At the ML-r2SCAN level, CuTi3Mn4 (P4/mmm) shows a T_lum (film thickness 10 nm) of 28.4 %. At the ML-r²SCAN+SOC level, K₂RbLaF₆ (C2) shows a valence-band linear Rashba/Dresselhaus spin-splitting coefficient of 0.1047 eV Å. According to ML-r2SCAN, La₆Mn₆Co₅Si₃Pt₇ (Immm) has a volume of 18.3 Å3/atom. According to ML-r2SCAN, the Cu₂BaGeS₄(110) surface (I4̄m2) has an estimated band gap at the surface of 1.23 eV.